Estimated by a model fitted to DFT

Calculations on hexagonal PdTe (0001) on top of tetragonal In (101) with ML-r²SCAN+rVV10 yield a W_sep of 1.91 J/m2. With ML-r²SCAN+rVV10, we obtain for monoclinic Ni5Ge3 (100) on top of cubic YPd3 (100) a W_sep of 3.37 J/m2. With ML-r²SCAN+rVV10, we obtain for orthorhombic NbB (111) on top of rhombohedral BiI3 (01-12) (remark: this method failed a lab check: work of separation) a W_sep of 1.63 J/m2. Calculations on hexagonal LiPd (10-11) on top of rhombohedral Ni3C (01-12) with ML-r²SCAN+rVV10 yield a W_sep of 2.9 J/m2. Calculations on P63/mmc Ru(0001) on P4/nmm SrTiN2(001) with ML-r²SCAN+rVV10 (remark: this method failed a lab check: work of separation) yield a W_sep of 1.21 J/m2. With ML-r²SCAN+rVV10, we obtain for Pnnm CrB4(001) on P3221 SiO2(10-10) (remark: this method failed a lab check: work of separation) a W_sep of 2.98 J/m2. Calculations on cubic LaSb (100) on top of tetragonal Ba2ZrO4 (001) with ML-r²SCAN+rVV10 (remark: this method failed a lab check: work of separation) yield a W_sep of 0.55 J/m2. With ML-r²SCAN+rVV10, we obtain for cubic Cr3Si (111) on top of trigonal HfTe2 (0001) a W_sep of 1.47 J/m2. Calculations on monoclinic InNbO4 (010) on top of cubic NaCl (100) with ML-r²SCAN+rVV10 yield a W_sep of 0.4 J/m2. Calculations on cubic TiN (100) on top of rhombohedral RbHoSe2 (10-14) with ML-r²SCAN+rVV10 (remark: this method failed a lab check: work of separation) yield a W_sep of 0.66 J/m2. With ML-r²SCAN+rVV10, we obtain for hexagonal MoP (10-10) on top of cubic LaS (100) a W_sep of 2.24 J/m2. Calculations on trigonal ZrTe2 (0001) on top of tetragonal SrBr2 (100) with ML-r²SCAN+rVV10 (remark: this method failed a lab check: work of separation) yield a W_sep of 0.27 J/m2. With ML-r²SCAN+rVV10, we obtain for tetragonal TaAs (101) on top of cubic LaMg (100) a W_sep of 2.78 J/m2. Calculations on cubic LuMg (111) on top of cubic C (111) with ML-r²SCAN+rVV10 (remark: this method failed a lab check: work of separation) yield a W_sep of 4.74 J/m2. Calculations on cubic Co (110) on top of orthorhombic Sr2Sn (100) with ML-r²SCAN+rVV10 (remark: this method failed a lab check: work of separation) yield a W_sep of 1.79 J/m2. Calculations on monoclinic Cu6Sn5 (001) on top of tetragonal ZnGa2Se4 (100) with ML-r²SCAN+rVV10 (remark: this method failed a lab check: work of separation) yield a W_sep of 0.66 J/m2.